Compound, Symmetry, Method, Universal anisotropy index (5G_V/GR + KV/KR − 6)
orthorhombic DyNiGa2, "Cmcm, no. 63", ML-DFT (r2SCAN), 0.57